A fitted model's guesses for possibly hypothetical materials (not first-principles results).

With ML-r2SCAN+rVV10 with HSE06 band edges, we obtain for P2/c InNbO4(010) on Fm-3m Rb2SnCl6(111) a VBO (InNbO4 − Rb2SnCl6) of 0.7 eV.

With ML-r²SCAN, we obtain for CaVO3 in Ibca a modulus of rigidity of 94 GPa.